ML-DFT (r2SCAN) predicts that Ga as a dilute alloying solute in palladium has a heat of solution from its element of -2.0 eV.

ML-r²SCAN+rVV10 with HSE06 band edges predicts that P-6m2 InSe(0001) on P63/mmc InSe(0001) has a valence offset (film less substrate) of 0.1 eV.

ML-r²SCAN+rVV10 with HSE06 band edges predicts that InP(110) with a MoP(10-11) overlayer (remark: this method failed a lab check) has an electron barrier of 0.4 eV.

ML-r²SCAN+rVV10 with HSE06 band edges predicts that a V_S center in BaAg2SiTeS3 in P1, triclinic (remark: further charges may be stable) has a transition level above valence band (+1/0) of 0.0 eV.